Task: estimate the ML-r²SCAN+rVV10 result for BiSbTeS2 (Pnma).
Answer: hole mass 0.9 m_e